Rough figures, taken from calculations and perturbed at random

approximate HSE06 hybrid DFT gives a defect pair of a N atom occupying an O lattice site and a Ge atom occupying a Zr lattice site in m-zirconia a (−/3−) level relative to the valence band maximum of 3.91 eV.

approximate HSE06 hybrid DFT predicts that B on Al's site next to interstitial N in wurtzite AlN in P63mc has a binding energy (positive = bound) for B_Al• + N_i•• → (B_Al–N_i)••• of 2.09 eV.

approximate HSE06 hybrid DFT predicts that a defect pair of a Sn-site vacancy and a Sb atom occupying a Sn lattice site in rutile tin dioxide in P42/mnm, tetragonal (remark: the host may rearrange around Sb_Sn–v_Sn(0); Sb_Sn–v_Sn can rearrange into a lower defect) has a (0/2−) level relative to the valence band maximum of 1.76 eV.

approximate HSE06 hybrid DFT predicts that S on N's site next to a vacancy of N in BN in F-43m (remark: S_N–v_N can rearrange into a lower defect) has a (2+/+) level relative to the valence band maximum of 3.81 eV.

approximate HSE06 hybrid DFT predicts that S on Si's site next to S on Si's site in diamond cubic Si in Fd-3m has a binding energy (positive = bound) for neutral defects of 1.93 eV.

approximate HSE06 hybrid DFT predicts that a defect pair of an Y atom occupying a Zr lattice site and a La atom occupying a Hf lattice site in ordered Hf0.5Zr0.5O2 in Pc, monoclinic (long-range-ordered alloy) (remark: the host may rearrange around La_Hf(+1)) has a binding energy (positive = bound) for La_Hf• + Y_Zr′ → (La_Hf–Y_Zr)× of 1 eV.

approximate HSE06 hybrid DFT gives a defect pair of H in an interstitial position and an As atom occupying a Si lattice site in alpha-quartz silica in P3221, trigonal a (0/2−) level relative to the valence band maximum of 6.89 eV.

approximate HSE06 hybrid DFT predicts that F on S's site next to Re on Mo's site in 2H-MoS2 in P63/mmc (remark: the donor level of Re_Mo is probably too deep) has a binding energy (positive = bound) for F_S′ + Re_Mo× → (F_S–Re_Mo)′ of 0.42 eV.

approximate HSE06 hybrid DFT gives a vacancy of Hf next to interstitial H in HfO2 in Pca21 a (−/3−) level relative to the valence band maximum of 1.88 eV.

approximate r2SCAN meta-GGA predicts that Ta-vacancy-assisted migration of Ta-site Pd in WC-type tantalum nitride has a migration energy in the (0 0 1) plane of 2.26 eV.

approximate r2SCAN meta-GGA predicts that Mo migration by the interstitial mechanism in Y2O3 in Ia-3 (bixbyite, charge +2, unpaired electrons: 2) (remark: If the spin changes on the way, to 4 unpaired electrons, the barrier in r2SCAN could be as low as 2.21 eV; If the spin changes on the way, to 4 unpaired electrons, the barrier in HSE06 could be as low as 2.28 eV) has a migration barrier for 3D percolation of 2.12 eV.

approximate HSE06 hybrid DFT gives a defect pair of a Cl atom occupying an O lattice site and a C atom occupying an O lattice site in β-gallium oxide a binding energy (positive = bound) for C_O× + Cl_O• → (C_O–Cl_O)• of 0.14 eV.

approximate HSE06 hybrid DFT predicts that a defect pair of F in an interstitial position and a C-on-Si antisite defect in 4H-silicon carbide (remark: the host may rearrange around C_Si–F_i(+1); C_Si–F_i can rearrange into a lower defect) has a (+/−) level relative to the valence band maximum of 1.77 eV.

approximate HSE06 hybrid DFT predicts that a defect pair of a Ga-site vacancy and a Li atom occupying a Zn lattice site in IGZO in P2/m, monoclinic (long-range-ordered alloy) (remark: the host may rearrange around Li_Zn–v_Ga(+2); Li_Zn–v_Ga can rearrange into a lower defect; the host may rearrange around v_Ga(0); v_Ga can rearrange into a lower defect) has a binding energy (positive = bound) for Li_Zn• + V_Ga× + h⁺ → (Li_Zn–V_Ga)•• of 2.32 eV.

approximate HSE06 hybrid DFT predicts that a defect pair of a Hf atom occupying an Al lattice site and a F atom occupying an O lattice site in α-alumina in R-3c, rhombohedral has a (−/2−) level relative to the valence band maximum of 7.18 eV.

approximate r2SCAN meta-GGA gives La migration by the vacancy mechanism in YOF in R-3m (rhombohedral, on Y's site, paired with a vacancy of Y, charge -3) a migration energy in the (0 0 1) plane of 4.09 eV.